Sr3Sc2O5I2 [I4/mmm] by ML-HSE06 -> estimated band gap 4.99 eV
AlCuPbSe3 [R3m] by ML-HSE06 -> estimated band gap 1.50 eV
CaAs2S4 [R-3m] by ML-HSE06 -> estimated band gap 1.46 eV
KNaZnTe [F-43m] by ML-G0W0 with spin-orbit coupling -> estimated band gap 2.03 eV
TaB2C4 [Cm] by ML-HSE06 -> estimated band gap 0.00 eV
Au2Ni5Cu2 [C2/m] by ML-HSE06 -> estimated band gap 0.00 eV
Pm3LuZn4O10 [P4_322] by ML-GW (G₀W₀@r2SCAN) (remark: 4f levels left out) -> estimated band gap 4.29 eV
NaCa2Ag3Ru2F16 [P2/m] by ML-HSE06 -> estimated band gap 2.17 eV
K2MgNp2S6 [C2/m] by ML-HSE06 -> estimated band gap 2.66 eV
CaVIrCu [F-43m] by ML-HSE06 -> estimated band gap 0.00 eV
Nb3Be2B2 [Immm] by ML-HSE06 -> estimated band gap 0.00 eV
Te7Mo2AsRuW [Cmm2] by ML-HSE06 -> estimated band gap 0.47 eV
YRhAl2O6 [R3] by ML-HSE06 -> estimated band gap 3.94 eV
SrEr2Te4 [Pnma] by ML-HSE06 (remark: 4f levels left out) -> estimated band gap 1.40 eV
DyInErYO6 [Ibca] by ML-HSE06 (remark: 4f levels left out) -> estimated band gap 4.58 eV
Al2GeAs2Se2 [P-42m] by ML-DD-RSH-CAM with spin-orbit coupling -> estimated band gap 1.10 eV